compound & symmetry & method & result \\
\hline
Ga$_3$Am(LuO$_3$)$_4$ & Pnma, orthorhombic & ML-r2SCAN+U & hole effective mass 14.8 m_e \\
ScGeAsO6 & P42nm & ML-DFT (r2SCAN) & hole effective mass 1.70 m_e \\
Al28H32CdN2O4P2S4 & P-1 & ML-r2SCAN+rVV10 & hole effective mass 5.3 m_e \\
CsAsN2 & C2/c & ML-DFT (r2SCAN) & hole effective mass 3.4 m_e \\
cesium silver bromide (CsAgBr$_6$) & P-1, triclinic & ML-r2SCAN+rVV10 & hole effective mass 1.75 m_e \\
Ni$_3$Ti$_2$Si$_3$O$_{12}$ & Ia-3d, cubic & ML-r2SCAN+U & hole effective mass 15.0 m_e \\
Sn$_2$Mn$_3$(HPO$_4$)$_2$(PO$_4$)$_2$ & P2$_1$/c, monoclinic & ML-r2SCAN+U & hole effective mass 11.1 m_e \\
HgZnBe2S4 & I-42m & ML-HSE06 with spin-orbit coupling where it matters, averaged at 300 K, over all directions & average hole effective mass (HSE06) 0.77 m_e \\
strontium cadmium bismuth chloride (SrCdBiCl) & R-3m, rhombohedral & ML-r2SCAN+rVV10 & hole effective mass 0.55 m_e \\
Li$_2$PdBrCl$_3$ & Amm2, orthorhombic & ML-r2SCAN+rVV10 & hole effective mass 1.86 m_e \\
CuAu2TaSe4 & P-42m & ML-DFT (r2SCAN) & hole effective mass 0.59 m_e \\
B$_{13}$H$_{12}$N$_2$O & P-1, triclinic & ML-r2SCAN+rVV10 & hole effective mass 11.1 m_e \\
La$_4$SiSe$_4$S$_4$ & Cmc2$_1$, orthorhombic & ML-r2SCAN+rVV10 & hole effective mass 1.33 m_e \\
calcium zinc chloride (Ca$_3$ZnCl$_8$) & R-3m, rhombohedral & ML-r2SCAN+rVV10 & hole effective mass 2.42 m_e \\
Cs3SiF7 & P4/mbm & ML-DFT (r2SCAN) & hole effective mass 3.7 m_e \\
KVSbO$_4$F$_3$ & P2, monoclinic & ML-DFT (r2SCAN) & hole effective mass 6.1 m_e \\